These calculated values have been blurred a little, so none is exact

Formula	Space group	System	Theory	Binding energy (positive if they attract) (Si_Hf(0) + Ta_Hf(+1) → Si_Hf–Ta_Hf(+1)) [eV]
o-hafnium oxide	Pca2<sub>1</sub>	pair made of a Si substitutional on Hf and a Ta substitutional on Hf	approximate HSE	0.69